Compound; Space group; Method; Phonon-limited resistivity at 300 K [μΩ cm]
La3 N1 Sn1; No. 38; ML-PBEsol+SOC; 94